| Compound | Symmetry | Theory | Predicted band gap [eV] |
|---|---|---|---|
| Na7LiCa2Hf2H20 | I-4 | ML-hybrid DFT (HSE06) | 4.06 |
| Li3O2F | R-3c, #167 | ML-hybrid DFT (HSE06) | 5.14 |
| MoAg3I2Cl6 | C2/m, #12 | ML-hybrid DFT (HSE06) | 0.00 |
| Sr3RuO6 | P21/c | ML-hybrid DFT (HSE06) | 1.01 |
| C17H14ClNO | P2_1, #4 | ML-hybrid DFT (HSE06) | 3.82 |
| InPb5Cs6F18 | P-1, #2 | ML-DD-RSH-CAM with r2SCAN's spin-orbit coupling | 5.18 |
| Rb3BaSr2Sb3 | C2 | ML-hybrid DFT (HSE06) | 1.59 |
| NbTiO3N | P2_1, #4 | ML-hybrid DFT (HSE06) | 3.13 |
| Pb3Rh4Eu3Se6 | P-43m, #215 | ML-hybrid DFT (HSE06) | 0.00 |
| Sr4BaNaGeSe5 | Amm2, #38 | ML-hybrid DFT (HSE06) | 1.85 |
| ordered VSBr0.6Cl0.4 | C2/c, #15 | ML-hybrid DFT (HSE06) | 1.59 |
| NiMgO3 | R-3, #148 | ML-GW (G0W0@r2SCAN) | 2.54 |
| MoFeLaCdO6 | P1, #1 | ML-hybrid DFT (HSE06) | 1.30 |
| Sn10Ni3Cu2Co15 | Cmm2, #35 | ML-hybrid DFT (HSE06) | 0.00 |
| Hg2BaO2Cl2 | P4/mbm, #127 | ML-hybrid DFT (HSE06) | 2.98 |
| SbNbO4 | C2/m, #12 | ML-G0W0 with spin-orbit coupling | 3.97 |
| ordered InSe0.75S0.25 | P6_3mc, #186 | ML-G0W0 with spin-orbit coupling | 1.47 |
| ordered Cs0.5Rb0.5EuBi | C222_1, #20 | ML-hybrid DFT (HSE06) | 1.18 |
| NaSbS2 | C2/c, #15 | ML-DD-r2SCANH with spin-orbit coupling | 1.60 |
| Y3O2Cl | Pnma, #62 | ML-hybrid DFT (HSE06) | 0.00 |
| ScLiTe2 | P3m1 | ML-G0W0 with spin-orbit coupling | 1.75 |
| ordered SrZr0.125Ti0.875O3 | I4mm, #107 | ML-hybrid DFT (HSE06) | 3.45 |
| GaMn3Sr4O10 | Pm, #6 | ML-hybrid DFT (HSE06) | 2.40 |
| NiCa3H | Cmcm, #63 | ML-hybrid DFT (HSE06) | 0.00 |